Estimated by a model fitted to DFT

A nearest-neighbor pair of interstitial sodium and carbon on the oxygen site in bixbyite In2O3 in Ia-3 was studied in surrogate HSE06, where its stabilization energy of the pair in C_O(+6) + Na_i(+1) → C_O–Na_i(+7) equals -1.76 eV.
Within ML-HSE06, a complex of an Al atom occupying a Si site and a Re_Zr substitution in ZrSiO4 in I41/amd is found to have a binding energy for all-neutral constituents of 3.89 eV.
Within estimated HSE06, an extra Co atom between lattice sites adjacent to As at a site normally held by Si in 4H-SiC (remark: shallow levels aren't counted) is found to have a E(+1/0) − E_VBM of 2.46 eV.
N at a site normally held by O paired with substitutional Ba on the Zr site at nearest-neighbour distance in HfZrO4 in Pc (an ordered alloy) was studied in surrogate HSE06, where its neutral binding energy equals 2.26 eV.